According to ML-r²SCAN+rVV10, tetragonal LiHgTaS<sub>4</sub> (I-4) has a hole effective mass along c of 2.1 m0.